ML estimates for real and hypothetical materials (not simulated directly)

| compound | theory | remark | ideal work of separation (W_sep) [J/m^2] |
|---|---|---|---|
| cubic LaS (100) deposited on B2 SmRh (100), fit 4 | ML-r2SCAN+rVV10 | this method failed a lab check | 2.5 |
| cubic TiRu (110) deposited on cubic MgAl₂O₄ (110) | ML-r2SCAN+rVV10 | this method failed a lab check | 2.0 |
| R3m RbIO3(11-20) on P42/mnm TiO2(101) | ML-r2SCAN+rVV10 | this method failed a lab check | 0.8 |
| CrB-type NiB (111) deposited on orthorhombic perovskite YScO₃ (001) | ML-r2SCAN+rVV10 | this method failed a lab check | 1.9 |
| P42/mnm IrO2(100) on P63/mmc Zr3Al3C5(0001) | ML-r2SCAN+rVV10 | this method failed a lab check | 4.4 |
| tetragonal CaO₂ (001) deposited on cubic ZnGa₂O₄ (100) | ML-r2SCAN+rVV10 | this method failed a lab check | 1.0 |
| rutile-type RuO₂ (100) deposited on tetragonal BaSrTi₂O₆ (110) [perovskite (100)] | ML-r2SCAN+rVV10 | this method failed a lab check | 1.5 |
| monoclinic NbTe₂ (201̄) deposited on rhombohedral GaBO₃ (101̄4) | ML-r2SCAN+rVV10 | this method failed a lab check | 0.3 |
| body-centered cubic Na (110) deposited on tetragonal InGaSb₂ (001) [zincblende (100)] | ML-r2SCAN+rVV10 | this method failed a lab check | 1.0 |
| P-3m1 ZrSe2(0001) on C2/c Bi2Ti4O11(100) | ML-r2SCAN+rVV10 | this method failed a lab check | 0.2 |
| rock-salt NbN (100) deposited on monoclinic As₂S₃ (010) | ML-r2SCAN+rVV10 | this method failed a lab check | 1.0 |
| P63/mmc Li3P(10-10) on I-4 Cu2ZnSnS4(100) | ML-r2SCAN+rVV10 | this method failed a lab check | 0.9 |
| α-Ti₃SiC₂ (0001) deposited on hexagonal Pm (0001) | ML-r2SCAN+rVV10 | this method failed a lab check | 3.3 |
| orthorhombic V₂B₃ (010) deposited on monoclinic Zn₂V₂O₇ (110) | ML-r2SCAN+rVV10 | this method failed a lab check | 3.0 |
| P4/mmm CoPt(001) on F-43m TiCoSb(110) | ML-r2SCAN+rVV10 | this method failed a lab check | 3.9 |
| hexagonal Re (0001) deposited on orthorhombic Sr₂Nb₂O₇ (010) | ML-r2SCAN+rVV10 | this method failed a lab check | 1.2 |
| F-43m AlAs(110) on Fm-3m NdSb(100) | ML-r2SCAN+rVV10 | this method failed a lab check | 0.6 |
| zircon-type YVO₄ (100) deposited on rhombohedral SrZrN₂ (101̄4) | ML-r2SCAN+rVV10 | this method failed a lab check | 0.9 |
| cubic Rb₂TeCl₆ (100) deposited on cubic SrTiO₃ (110) | ML-r2SCAN+rVV10 | this method failed a lab check | 0.3 |
| Nowotny–Juza LiZnN (100) deposited on hexagonal ZnS (0001)A [4H polytype] | ML-r2SCAN+rVV10 | this method failed a lab check | 1.8 |
| R-3m B6O(0001) on Fd-3m Si(100) | ML-r2SCAN+rVV10 | this method failed a lab check | 3.3 |
| cubic CuCl (110) deposited on cubic BP (100) | ML-r2SCAN+rVV10 | this method failed a lab check | 1.2 |
| B1 LuN (100) deposited on orthorhombic CsS (101), fit 2 | ML-r2SCAN+rVV10 | this method failed a lab check | 0.4 |
| P63/mmc Ti2AlC(0001) on Pnma Sr2Sn(100) | ML-r2SCAN+rVV10 | this method failed a lab check | 1.5 |
| Pm-3m FeRh(110) on R-3m AgInO2(01-12), fit 2 | ML-r2SCAN+rVV10 | this method failed a lab check | 2.0 |
| cubic LuPd (110) deposited on orthorhombic Bi₂GeO₅ (110) | ML-r2SCAN+rVV10 | this method failed a lab check | 2.8 |
| orthorhombic YF₃ (010) deposited on cubic BAs (110) | ML-r2SCAN+rVV10 | this method failed a lab check | 0.3 |
| P6/mmm SrPd5(0001) on P42/nmc HfO2(001) | ML-r2SCAN+rVV10 | this method failed a lab check | 1.4 |
| TaN (101̄0) [P6̄2m] deposited on cubic SiGe (110) | ML-r2SCAN+rVV10 | this method failed a lab check | 3.1 |
| I41md TaP(103) on P63/mmc Ta2GaC(0001) | ML-r2SCAN+rVV10 | this method failed a lab check | 4.5 |
| D0a Cu₃Al (001) deposited on SiO₂ (001) [I4̄2d], fit 2 | ML-r2SCAN+rVV10 | this method failed a lab check | 1.7 |
| cubic TiC (100) deposited on loellingite FeAs₂ (101) | ML-r2SCAN+rVV10 | this method failed a lab check | 2.1 |